{"formula": "RbAsHS3", "sg": "No. 8", "xc": "ML-r2SCAN+rVV10", "gap to the next-higher conduction band [eV]": 0.75}
{"formula": "C10H10Cl2CdCo2", "sg": "No. 58", "xc": "ML-r2SCAN+rVV10", "gap to the next-higher conduction band [eV]": 0.00}